Values estimated by a neural network for possibly hypothetical materials (not calculations).

With an ML model of the study of a defect (r2SCAN+rVV10, against HSE06's band edges), we obtain for substitutional P on the O site (P(O)) in orthorhombic RbAuO4H4 (space group No. 23) (remark: further charges may be stable) an energy of formation of the defect with the Fermi energy at the gap centre, in the growth limit that favours it of 7.09 eV.
Calculations on tetragonal InLaN2 (space group No. 122) with ML-r2SCAN yield an estimated energy band gap of 1.51 eV.